* a-Ga0.49In0.3Ti0.21O1.605: ML-r2SCAN+rVV10 (remark: a learned potential made the glass) mass density ρm 5.5 g/cm^3